columbite FeNb2O6, oxygen diffusion via vacancies, ion charge: -2, path: the easiest by ML-r²SCAN+U on a learned potential's paths -> barrier height for migration 1.02 eV